Estimates for ideal, clean interfaces

compound  functional  ideal work of separation [J m-2]
tetragonal Y2BiO2 (001) on a hexagonal NbAu2 (10-10) substrate  ML-r2SCAN+rVV10  2.98
monoclinic AlNbO4 (001) on a hexagonal InN (11-20) substrate  ML-r2SCAN+rVV10  0.97